Machine-learning estimates, not calculations

orthorhombic Pt<sub>3</sub>Ge<sub>2</sub>(100)/orthorhombic TiGe<sub>2</sub>(111) junction by ML-predicted r2SCAN+rVV10 -> work of separation W<sub>sep</sub> 2.98 J/m2
monoclinic ZrSe<sub>3</sub>(001)/zinc-blende ZnTe(110) junction by ML-predicted r2SCAN+rVV10 -> work of separation W<sub>sep</sub> 0.21 J/m2
tetragonal CoSn<sub>2</sub>(100)/ilmenite-type CaSnO<sub>3</sub>(01-12) junction by ML-predicted r2SCAN+rVV10 (remark: this method failed a lab check: work of separation) -> work of separation W<sub>sep</sub> 1.08 J/m2
cubic Nb<sub>3</sub>Pt(110)/tetragonal K<sub>2</sub>PdCl<sub>4</sub>(001) junction by ML-predicted r2SCAN+rVV10 (remark: this method failed a lab check: work of separation) -> work of separation W<sub>sep</sub> 1.89 J/m2
Bi(0001)/SrO(001) by ML-predicted r2SCAN+rVV10 (remark: this method failed a lab check: a work of adhesion's change between two substrates) -> work of separation W<sub>sep</sub> 0.39 J/m2
P-6m2 WC(11-20) on P42/mnm IrO2(100) by ML-predicted r2SCAN+rVV10 -> work of separation W<sub>sep</sub> 3.87 J/m2
P63/mmc AuSn(10-11) on Im-3m Na(100) by ML-predicted r2SCAN+rVV10 -> work of separation W<sub>sep</sub> 1.53 J/m2
C15 ScNi<sub>2</sub>(100)/tetragonal Ta<sub>2</sub>Si(101) junction by ML-predicted r2SCAN+rVV10 -> work of separation W<sub>sep</sub> 4.07 J/m2
orthorhombic V<sub>3</sub>B<sub>4</sub>(001)/trigonal CaZn<sub>2</sub>As<sub>2</sub>(0001) junction by ML-predicted r2SCAN+rVV10 (remark: this method failed a lab check: work of separation) -> work of separation W<sub>sep</sub> 2.52 J/m2
orthorhombic HfSi<sub>2</sub>(021)/L12 ThRh<sub>3</sub>(110) junction by ML-predicted r2SCAN+rVV10 -> work of separation W<sub>sep</sub> 4.68 J/m2
delafossite PtCoO<sub>2</sub>(0001)/rhombohedral NaLuS<sub>2</sub>(0001) junction by ML-predicted r2SCAN+rVV10 (remark: this method failed a lab check: work of separation) -> work of separation W<sub>sep</sub> 1.23 J/m2
rhombohedral Bi<sub>2</sub>Te<sub>3</sub>(0001)/rhombohedral KPrO<sub>2</sub>(0001) junction by ML-predicted r2SCAN+rVV10 -> work of separation W<sub>sep</sub> 0.35 J/m2
rhombohedral BiFeO<sub>3</sub>(11-20)/tetragonal Si<sub>3</sub>Ge(112) [diamond structure (110)] junction by ML-predicted r2SCAN+rVV10 -> work of separation W<sub>sep</sub> 2.58 J/m2
tetragonal Pd<sub>4</sub>Se(100)/monoclinic ScAl<sub>3</sub>N<sub>4</sub>(010) [wurtzite (11-20)] junction by ML-predicted r2SCAN+rVV10 (remark: this method failed a lab check: work of separation) -> work of separation W<sub>sep</sub> 2.47 J/m2
tetragonal ScVO<sub>4</sub>(101)/cubic SrF<sub>2</sub>(110) junction by ML-predicted r2SCAN+rVV10 -> work of separation W<sub>sep</sub> 0.95 J/m2
chalcopyrite ZnSnSb<sub>2</sub>(110)/cubic SrS(100) junction by ML-predicted r2SCAN+rVV10 -> work of separation W<sub>sep</sub> 0.41 J/m2